Q: What does ML-r2SCAN+rVV10 give for Rh2VP6 (space group C2/m, no. 12)?
A: The plasma frequency is 1.79 eV.

Task: estimate the ML-r2SCAN result for a neutral missing O atom (v_O) in GaGeAsO6 (space group P42nm, no. 102) (oxygen-rich environment).
Answer: formation energy 3.83 eV

Q: What does ML-r2SCAN+U give for SiNi14W4O28 (space group Cc, no. 9)?
A: The formation energy is -1.66 eV per atom.

Task: estimate the ML-r2SCAN result for Y3Zn6Co3SiSn5 (space group P-1, no. 2).
Answer: bulk modulus 88 GPa

Q: What does ML-HSE06 give for C4H10O8NiS2 (space group C2/c, no. 15)?
A: The estimated band gap is 5.24 eV.

Q: What does ML-r2SCAN give for PdGe2(100) (space group Cmce, no. 64)?
A: The work function is 4.66 eV.

Task: estimate the ML-r2SCAN+rVV10 result for amorphous Ti-Hf-Si-O (cation ratio Ti:Hf:Si = 59:23:18) (remark: a learned potential made the glass).
Answer: density 4.92 g/cm³

Task: estimate the ML-r2SCAN result for VIr on an InGaP2(001) substrate.
Answer: interface energy 0.72 J/m²

Q: What does ML-r2SCAN give for Y3Ge5 on a ZnO(10-10) substrate?
A: The interface energy is -2.72 J/m².

Q: What does an ML model of a dielectric-dependent hybrid with spin–orbit coupling give for β-Al0.25Ga1.75O3/β-Ga2O3 on β-Al0.75In0.25GaO3(−201) (remark: this method failed a lab check)?
A: The electron barrier from the first layer into the second is -0.16 eV.

Task: estimate the ML-r2SCAN+rVV10 result for Ti3Cu3Te2Pt3S9 (space group Pmmm, no. 47).
Answer: estimated band gap 0.00 eV

Task: estimate the ML-r2SCAN with HSE06 band edges result for a substitutional Zr impurity at the Y site (Zr_Y) in yttrium oxytelluride (Y2O2Te) (space group I4/mmm, no. 139) (remark: further charges may be stable).
Answer: transition level above valence band (+1/0) 1.37 eV

Task: estimate the ML model of the study of adsorption in HSE06+D4 (starting from r2SCAN's structures) result for CoNi7Si8(-111) (space group P-1, no. 2).
Answer: adsorption energy of CO by HSE06+D4 -1.65 eV

Q: What does ML-r2SCAN give for Mg6CdIn(10-11) (space group P-6m2, no. 187)?
A: The work function is 3.78 eV.

Task: estimate the ML-r2SCAN on a learned potential's paths result for Ga vacancy diffusion in Ga3Sn7Ge3 (space group F-43m, no. 216) (path: the easiest).
Answer: migration barrier 1.12 eV

Task: estimate the ML-r2SCANh result for BaCd(CO3)2 (space group R-3, no. 148).
Answer: electronic permittivity 2.77